Surrogate-model predictions

| Formula | Theory | Remark | Ideal work of separation [J m⁻²] |
|---|---|---|---|
| I4/mmm TiH2(101) on Pmc21 AlGaN2(010) [wurtzite (10-10)] | ML-r2SCAN+rVV10 | this method failed a lab check: work of separation | 2.41 |
| Bi2OS2(001) with a TaS2(0001) overlayer | ML-r2SCAN+rVV10 | this method failed a lab check: work of separation | 0.42 |
| interface between Ti(0001) and B-type pentoxide-structured Nb2O5(100) | ML-r2SCAN+rVV10 | this method failed a lab check: a work of adhesion's change between two substrates | 4.3 |
| Fm-3m VH2(110) on Pm-3m SrMg(100) | ML-r2SCAN+rVV10 | - | 2.05 |
| MgSiN2(100) with a SrZn2P2(10-11) overlayer | ML-r2SCAN+rVV10 | - | 1.11 |
| RbCl(100) with a LaPd3(100) overlayer | ML-r2SCAN+rVV10 | this method failed a lab check: work of separation | 0.43 |
| interface between Al3Sc(111) and wolframite-structured MgWO4(010) | ML-r2SCAN+rVV10 | this method failed a lab check: a work of adhesion's change between two substrates | 0.73 |
| MgTa2O6(101) with a LaPb3(100) overlayer | ML-r2SCAN+rVV10 | this method failed a lab check: work of separation | 1.06 |
| CsH(100) with a Rh(110) overlayer | ML-r2SCAN+rVV10 | this method failed a lab check: work of separation | 1.56 |
| P63/mmc Er(10-10) on Fm-3m NaH(100) | ML-r2SCAN+rVV10 | this method failed a lab check: work of separation | 0.81 |
| AuZn(111) with a NbRh3(100) overlayer | ML-r2SCAN+rVV10 | - | 3.75 |
| LaSb(100) with a NiAl(110) overlayer | ML-r2SCAN+rVV10 | - | 1.51 |
| TlBiTe2(0001) with a tetragonal BaTiO3(210) overlayer | ML-r2SCAN+rVV10 | - | 0.52 |
| Cmcm YGe(010) on Fd-3m Ge(110) | ML-r2SCAN+rVV10 | this method failed a lab check: work of separation | 1.99 |
| R-3m BaTiF6(01-12) on F-43m TmNiSb(110) | ML-r2SCAN+rVV10 | - | 0.98 |
| interface between Ce(001) and rhenium diboride-structured ReB2(11−20) | ML-r2SCAN+rVV10 | this method has passed no lab check, and failed one on pairs that react | 3.97 |